Rough figures, taken from calculations and perturbed at random

formula  symmetry  case  method  remark  result
β-silicon nitride  -  phosphorus–germanium complex (P$_{\mathrm{Si}}$–Ge$_{\mathrm{Si}}$)  approximate HSE06  -  (1+/1-) transition level above the valence band 3.85 eV
w-aluminum nitride  -  zirconium–oxygen complex (Zr$_{\mathrm{Al}}$–O$_{\mathrm{N}}$)  approximate HSE06  -  acceptor ionization energy (0/1-) 3.94 eV
MgO  Fm-3m  B on Mg's site next to Ti on Mg's site  approximate HSE06  B_Mg–Ti_Mg can rearrange into a lower defect  acceptor ionization energy (0/1-) 5.92 eV
bixbyite indium(III) oxide  Ia$\bar{3}$  carbon–carbon complex (C$_{\mathrm{O}}$–C$_{\mathrm{O}}$)  approximate HSE06  C_O–C_O(+6) may not be converged; a level of C_O–C_O may be missing  (6+/4+) transition level above the valence band -0.05 eV
zinc-blende gallium phosphide  -  diffusion of gallium-site zinc via gallium vacancies, charge state -4  approximate HSE06  The guest and the vacancy have formal charges of one sign, so they may repel, and be kept together only by the definition  migration barrier for 3D percolation 1.78 eV
alpha-quartz silica  -  vacancy–zirconium complex (Va$_{\mathrm{O}}$–Zr$_{\mathrm{Si}}$)  approximate HSE06  -  pairing energy (positive if bound) for E$_{F}$ at the CBM 0.68 eV
monoclinic hafnia  P2$_{1}$/c  barium–barium complex (Ba$_{\mathrm{Hf}}$–Ba$_{\mathrm{Hf}}$)  approximate HSE06  Ba_Hf–Ba_Hf(-2) has rearranged away from the named sites  (0/2-) transition level below the conduction band 3.81 eV
IGZO (InGaZnO$_{4}$)  P2/m  tin–lithium complex (Sn$_{\mathrm{In}}$–Li$_{\mathrm{Zn}}$), ordered arrangement of the alloy atoms  approximate HSE06  -  pairing energy (positive if bound) for Li$_{\mathrm{Zn}}^{1+}$ + Sn$_{\mathrm{In}}^{1+}$ -> (Li$_{\mathrm{Zn}}$-Sn$_{\mathrm{In}}$)$^{2+}$ -0.1 eV
Al2O3  R-3c  Cl migration by the vacancy mechanism, corundum, on O's site, paired with a vacancy of O, charge +1  approximate r²SCAN  At the highest saddle the closed shell isn't the lowest electronic state  migration barrier in the (0 0 1) plane 5.15 eV
beta-Ga2O3  C2/m  Ge on Ga's site next to Zn on Ga's site  approximate HSE06  -  pairing energy (positive if bound) for neutral pair from neutral constituents 3.47 eV
quartz-type germania  -  fluorine–fluorine complex (F$_{\mathrm{O}}$–F$_{\mathrm{O}}$)  approximate HSE06  -  pairing energy (positive if bound) for F$_{\mathrm{O}}^{1-}$ + F$_{\mathrm{O}}^{1+}$ -> (F$_{\mathrm{O}}$-F$_{\mathrm{O}}$)$^{0}$ 1.65 eV
CuAu-type As$_{2}$GaIn  -  vacancy–tellurium complex (Va$_{\mathrm{As}}$–Te$_{\mathrm{As}}$), ordered arrangement of the alloy atoms  approximate HSE06  -  pairing energy (positive if bound) for Te$_{\mathrm{As}}^{1+}$ + Va$_{\mathrm{As}}^{1+}$ -> (Te$_{\mathrm{As}}$-Va$_{\mathrm{As}}$)$^{2+}$ 0.27 eV
A-lanthana  -  vacancy–zirconium complex (Va$_{\mathrm{La}}$–Zr$_{\mathrm{La}}$)  approximate HSE06  the host may rearrange around Zr_La–v_La(-4); Zr_La–v_La(-4) may not be converged  (3-/4-) transition level above the valence band 5.34 eV
rhombohedral yttrium oxyfluoride  -  interstitial beryllium (Be$_{\mathrm{i}}$) diffusion, charge state +2  approximate r²SCAN  -  migration barrier in the (0 0 1) plane 0.52 eV
ZnTe  F-43m  Pd migration by the interstitial mechanism, zinc-blende, charge 0  approximate r²SCAN  -  migration barrier for 3D percolation 0.24 eV
monoclinic zirconium dioxide  -  hafnium–carbon complex (Hf$_{\mathrm{Zr}}$–C$_{\mathrm{O}}$)  approximate HSE06  -  (1+/2-) transition level above the valence band 3.3 eV
4H-silicon carbide  P6$_{3}$mc  phosphorus–magnesium complex (P$_{\mathrm{Si}}$–Mg$_{\mathrm{Si}}$)  approximate HSE06  -  pairing energy (positive if bound) for Mg$_{\mathrm{Si}}^{1-}$ + P$_{\mathrm{Si}}^{1+}$ -> (Mg$_{\mathrm{Si}}$-P$_{\mathrm{Si}}$)$^{0}$ 0.54 eV
C-type yttria  -  aluminum–aluminum complex (Al$_{\mathrm{Y}}$–Al$_{\mathrm{Y}}$)  approximate HSE06  -  (0/1-) acceptor level below the conduction band 0.6 eV
diamond cubic silicon  Fd$\bar{3}$m  sodium–zinc complex (Na$_{\mathrm{i}}$–Zn$_{\mathrm{Si}}$)  approximate HSE06  -  pairing energy (positive if bound) for E$_{F}$ at the VBM 0.51 eV
molybdenite (molybdenum disulphide)  P6$_{3}$/mmc  niobium–nitrogen complex (Nb$_{\mathrm{Mo}}$–N$_{\mathrm{S}}$)  approximate HSE06  -  pairing energy (positive if bound) for N$_{\mathrm{S}}^{0}$ + Nb$_{\mathrm{Mo}}^{1-}$ + h⁺ -> (N$_{\mathrm{S}}$-Nb$_{\mathrm{Mo}}$)$^{0}$ 0.07 eV
cubic diamond (carbon)  -  vacancy–beryllium complex (Va$_{\mathrm{C}}$–Be$_{\mathrm{C}}$)  approximate HSE06  -  (1+/0) donor level above the valence band 0.33 eV
SrTiO3  I4/mcm  As migration by the interstitial mechanism, tetragonal, charge +5  approximate r²SCAN  -  migration barrier for 3D percolation 1.99 eV
zinc-blende gallium arsenide  -  zinc–zinc complex (Zn$_{\mathrm{Ga}}$–Zn$_{\mathrm{Ga}}$)  approximate HSE06  -  pairing energy (positive if bound) for neutral pair from neutral constituents -0.2 eV
zinc-blende indium phosphide  -  diffusion of indium-site yttrium via indium vacancies, charge state -3  approximate HSE06  -  migration barrier for 3D percolation 1.67 eV
2H-tungsten diselenide  -  hydrogen–chlorine complex (H$_{\mathrm{i}}$–Cl$_{\mathrm{Se}}$)  approximate HSE06  -  pairing energy (positive if bound) for neutral pair from neutral constituents 0.5 eV
rhombohedral LAO  -  interstitial cobalt (Co$_{\mathrm{i}}$) diffusion, charge state +1  approximate HSE06  At the highest saddle the closed shell isn't the lowest electronic state; If the spin changes on the way, to 2 unpaired electrons, the barrier in r2SCAN could be as low as 1.99 eV; If the spin changes on the way, to 2 unpaired electrons, the barrier in HSE06 could be as low as 1.74 eV  E$_{m}$ along [1 2 $\bar{1}$] 2.65 eV
wurtzite zinc oxide  -  nitrogen–silver complex (N$_{\mathrm{O}}$–Ag$_{\mathrm{Zn}}$)  approximate HSE06  -  acceptor ionization energy (0/1-) 0.83 eV
cubic cadmium telluride  -  hydrogen–vacancy complex (H$_{\mathrm{i}}$–Va$_{\mathrm{Cd}}$)  approximate HSE06  -  pairing energy (positive if bound) for E$_{F}$ at the VBM 0.94 eV
TiO2  I41/amd  Al migration by the interstitial mechanism, anatase, charge +3  approximate r²SCAN  -  migration barrier for 3D percolation 1.18 eV
ZrSiO4  I41/amd  interstitial H next to interstitial H  approximate HSE06  -  pairing energy (positive if bound) for Fermi level at the host's own trapped electron's level 0.48 eV
orthorhombic disilicon dinitride oxide  -  interstitial silver (Ag$_{\mathrm{i}}$) diffusion, charge state 0, unpaired electrons: 1  approximate r²SCAN  -  E$_{m}$ along [0 0 1] 0.18 eV
hexagonal gallium nitride  -  silicon–boron complex (Si$_{\mathrm{Ga}}$–B$_{\mathrm{Ga}}$)  approximate HSE06  -  pairing energy (positive if bound) for E$_{F}$ at the CBM -0.06 eV